# Approximate values from a learned model for materials that may not exist (not simulated directly)

AuCu3Cr3K2O15 [Pnma, No. 62]
functional: ML-r²SCAN+U
volume: 14.0 Å³/atom

MgMnCr3Cu3 [Pc]
functional: ML-r²SCAN
Young's modulus: 141 GPa